{"compound": "ordered Ca4Mg0.5Zn1.5As2S3", "space_group": "P-3m1", "system": "neutral sulfur-site vacancy (V_S)", "method": "ML-r2SCAN+rVV10", "M_tot(with vacancy) − M_tot(pristine) [Bohr magnetons]": 0.002}
{"compound": "Ti2SnO6", "space_group": "Ibam", "system": "neutral O vacancy", "method": "ML-hybrid DFT (HSE06)", "M_tot(with vacancy) − M_tot(pristine) [Bohr magnetons]": -0.002}
{"compound": "hafnium tantalum nitride (Hf4TaN2)", "space_group": "C2/m", "system": "neutral nitrogen-site vacancy (V_N)", "method": "ML-DFT (r2SCAN)", "M_tot(with vacancy) − M_tot(pristine) [Bohr magnetons]": 0.002}
{"compound": "cesium hafnium telluride (Cs4HfTe4)", "space_group": "I-42m", "system": "neutral tellurium-site vacancy (V_Te)", "method": "ML-r2SCAN+rVV10", "M_tot(with vacancy) − M_tot(pristine) [Bohr magnetons]": 0.002}
{"compound": "BaRe3Ni4Pd2", "space_group": "P6/mmm", "system": "neutral Ba vacancy", "method": "ML-r2SCAN+rVV10", "M_tot(with vacancy) − M_tot(pristine) [Bohr magnetons]": 0.004}
{"compound": "potassium yttrium tungsten oxide (KYW2O8)", "space_group": "I-4", "system": "neutral potassium-site vacancy (V_K)", "method": "ML-DFT (r2SCAN)", "M_tot(with vacancy) − M_tot(pristine) [Bohr magnetons]": 0.426}
{"compound": "Sc4C3N", "space_group": "R-3m", "system": "neutral nitrogen-site vacancy (V_N)", "method": "ML-DFT (r2SCAN)", "M_tot(with vacancy) − M_tot(pristine) [Bohr magnetons]": 0.000}
{"compound": "ordered Rb0.5Li0.5PuS2", "space_group": "Cmcm", "system": "neutral lithium-site vacancy (V_Li)", "method": "ML-r2SCAN+rVV10", "M_tot(with vacancy) − M_tot(pristine) [Bohr magnetons]": -1.206}
{"compound": "cesium beryllium oxide (Cs4Be3O5)", "space_group": "C2/c", "system": "neutral oxygen-site vacancy (V_O)", "method": "ML-DFT (r2SCAN)", "M_tot(with vacancy) − M_tot(pristine) [Bohr magnetons]": 0.001}
{"compound": "ThMo6Se3S5", "space_group": "R3", "system": "neutral Se vacancy", "method": "ML-r2SCAN+rVV10", "M_tot(with vacancy) − M_tot(pristine) [Bohr magnetons]": -0.001}
{"compound": "barium palladium oxide (Ba3Pd2O7)", "space_group": "I4/mmm", "system": "neutral oxygen-site vacancy (V_O)", "method": "ML-DFT (r2SCAN)", "M_tot(with vacancy) − M_tot(pristine) [Bohr magnetons]": 0.008}
{"compound": "SnCdAg2Te2Se2", "space_group": "Fmm2", "system": "neutral selenium-site vacancy (V_Se)", "method": "ML-r2SCAN+rVV10", "M_tot(with vacancy) − M_tot(pristine) [Bohr magnetons]": -0.001}
{"compound": "V3Zn8", "space_group": "C2/m", "system": "neutral Zn vacancy", "method": "ML-DFT (r2SCAN)", "M_tot(with vacancy) − M_tot(pristine) [Bohr magnetons]": 0.049}
{"compound": "vanadium rhenium oxide (VRe2O8)", "space_group": "P-3m1", "system": "neutral oxygen-site vacancy (v_O)", "method": "ML-DFT (r2SCAN)", "M_tot(with vacancy) − M_tot(pristine) [Bohr magnetons]": 0.007}
{"compound": "LaZrIr2 intermetallic", "space_group": "R-3m", "system": "neutral iridium-site vacancy (V_Ir)", "method": "ML-DFT (r2SCAN)", "M_tot(with vacancy) − M_tot(pristine) [Bohr magnetons]": 0.002}
{"compound": "scandium hafnium nitride (ScHf6N8)", "space_group": "Fm-3m", "system": "neutral nitrogen-site vacancy (V_N)", "method": "ML-DFT (r2SCAN)", "M_tot(with vacancy) − M_tot(pristine) [Bohr magnetons]": -0.002}
{"compound": "bismuth indium telluride (BiInTe)", "space_group": "Pnma", "system": "neutral tellurium-site vacancy (V_Te)", "method": "ML-r2SCAN+rVV10", "M_tot(with vacancy) − M_tot(pristine) [Bohr magnetons]": -0.002}
{"compound": "ZnCuSnPd2 intermetallic", "space_group": "P4/nmm", "system": "neutral copper-site vacancy (V_Cu)", "method": "ML-DFT (r2SCAN)", "M_tot(with vacancy) − M_tot(pristine) [Bohr magnetons]": 0.000}
{"compound": "lanthanum nickel germanide (LaNiGe)", "space_group": "C2/m", "system": "neutral lanthanum-site vacancy (V_La)", "method": "ML-DFT (r2SCAN)", "M_tot(with vacancy) − M_tot(pristine) [Bohr magnetons]": 0.002}
{"compound": "MgPd3Ni2", "space_group": "Cmmm", "system": "neutral Mg vacancy", "method": "ML-DFT (r2SCAN)", "M_tot(with vacancy) − M_tot(pristine) [Bohr magnetons]": 0.908}
{"compound": "Co4ZnGa11 intermetallic", "space_group": "P4mm", "system": "neutral cobalt-site vacancy (V_Co)", "method": "ML-DFT (r2SCAN)", "M_tot(with vacancy) − M_tot(pristine) [Bohr magnetons]": 0.003}
{"compound": "HfGeO4", "space_group": "P21/c", "system": "neutral oxygen-site vacancy (V_O)", "method": "ML-DFT (r2SCAN)", "M_tot(with vacancy) − M_tot(pristine) [Bohr magnetons]": 0.001}
{"compound": "Er3CoIn2 intermetallic", "space_group": "P4/mmm", "system": "neutral erbium-site vacancy (V_Er)", "method": "ML-DFT (r2SCAN)", "remark": "4f moments left out", "M_tot(with vacancy) − M_tot(pristine) [Bohr magnetons]": 0.075}
{"compound": "Sc3SeS2", "space_group": "C2/m", "system": "neutral S vacancy", "method": "ML-r2SCAN+rVV10", "M_tot(with vacancy) − M_tot(pristine) [Bohr magnetons]": 0.004}
{"compound": "neodymium iridium oxide (Nd3IrO6)", "space_group": "R-3", "system": "neutral oxygen-site vacancy (V_O)", "method": "ML-DFT (r2SCAN)", "remark": "4f moments left out", "M_tot(with vacancy) − M_tot(pristine) [Bohr magnetons]": -0.001}
{"compound": "titanium molybdenum nitride (TiMo2N4)", "space_group": "C2/m", "system": "neutral nitrogen-site vacancy (V_N)", "method": "ML-DFT (r2SCAN)", "M_tot(with vacancy) − M_tot(pristine) [Bohr magnetons]": 0.008}
{"compound": "AlNa2Mg3Li2O8", "space_group": "C2/c", "system": "neutral oxygen-site vacancy (V_O)", "method": "ML-r2SCAN+U", "M_tot(with vacancy) − M_tot(pristine) [Bohr magnetons]": -0.161}
{"compound": "In4Ni5 intermetallic", "space_group": "I4/mmm", "system": "neutral nickel-site vacancy (V_Ni)", "method": "ML-DFT (r2SCAN)", "M_tot(with vacancy) − M_tot(pristine) [Bohr magnetons]": 0.001}
{"compound": "PbCu2GeS4", "space_group": "Ama2", "system": "neutral copper-site vacancy (V_Cu)", "method": "ML-DFT (r2SCAN)", "M_tot(with vacancy) − M_tot(pristine) [Bohr magnetons]": 0.002}
{"compound": "ScLiSi2Se6", "space_group": "C2/c", "system": "neutral selenium-site vacancy (V_Se)", "method": "ML-DFT (r2SCAN)", "M_tot(with vacancy) − M_tot(pristine) [Bohr magnetons]": 0.000}
{"compound": "Ti4Fe5Al", "space_group": "P4/mmm", "system": "neutral Ti vacancy", "method": "ML-DFT (r2SCAN)", "M_tot(with vacancy) − M_tot(pristine) [Bohr magnetons]": 0.812}
{"compound": "iridium nitride (IrN)", "space_group": "P63mc", "system": "neutral nitrogen-site vacancy (V_N)", "method": "ML-DFT (r2SCAN)", "M_tot(with vacancy) − M_tot(pristine) [Bohr magnetons]": -0.001}